Estimates for ideal, clean interfaces

compound  theory  separation work [J m⁻²]
BiAlO$_{3}$(11$\bar{2}$0) [R3c] grown on KErS$_{2}$(0001) [R$\bar{3}$m]  ML-predicted r2SCAN+rVV10  0.46